Machine-learning estimates, not calculations

1. 4H-SiC, nearest-neighbor pair of interstitial cobalt and a vacancy on the silicon site: ML-estimated HSE06 (remark: shallow levels aren't counted) transition level above valence band (-2/-3) 2.95 eV
2. HfO2 [P21/c], interstitial Mn atom with charge +1, monoclinic: ML-r2SCAN activation energy for migration 3.05 eV
3. alpha-Al2O3 [R-3c], S_O substitutional defect immediately neighbouring an interstitial Cl atom: surrogate HSE06 (remark: shallow levels aren't counted) transition level above valence band (+1/0) 3.58 eV
4. alpha-quartz SiO2 [P3221], oxygen interstitial beside a lithium interstitial: surrogate HSE06 stabilization energy of the pair in Li_i(+1) + O_i(0) → Li_i–O_i(+1) 0.24 eV
5. monoclinic ZrO2 [P21/c], F occupying one O site with the Ag_Zr substitutional defect as its nearest neighbour: ML-predicted HSE06 charge-conserving binding energy for Ag_Zr(-3) + F_O(+1) → Ag_Zr–F_O(-2) 1.21 eV
6. wurtzite GaN [P63mc], Mo on Ga's site next to interstitial vanadium (V, which isn't a vacancy): ML-HSE binding energy Eb for Mo_{Ga}•• + vanadiumᵢ•• -> (Mo_{Ga}–vanadiumᵢ)•••• (positive = bound) -1.21 eV
7. Si2N2O [Cmc21], single Te atom replacing N as a nearest neighbour of one La atom in place of a host Si atom: ML-estimated HSE06 (remark: shallow levels aren't counted) 0/-2 level, VBM-referenced 5.63 eV
8. bulk 2H-MoS2, W_int in charge state 0: ML-predicted HSE06 rate-limiting migration barrier 1.45 eV
9. diamond cubic Si [Fd-3m], Sb_Si-K_i complex: ML-HSE06 (remark: shallow levels aren't counted) ε(+2/0) − E_V 1.03 eV
10. HfZrO4 [Pc], substitutional Cu on the Hf site with P occupying one Hf site as its nearest neighbour, an ordered alloy: ML-predicted HSE06 (remark: shallow levels aren't counted) ε(+1/0) − E_V 0.81 eV
11. wurtzite AlN, mobile interstitial Pd [+2]: estimated r2SCAN kinetic barrier to long-range diffusion 1.57 eV
12. h-BN, Ga_B substitutional defect as a nearest neighbour of C occupying one B site: ML-HSE06 (remark: shallow levels aren't counted) ε(+1/0) − E_V 3.71 eV